According to ML-r²SCAN, CoHf4 (space group I4/mmm) has a bulk modulus B of 121 GPa.

According to ML-r²SCAN, Ba2AgF8 (space group Immm) has a bulk modulus B of 51.2 GPa.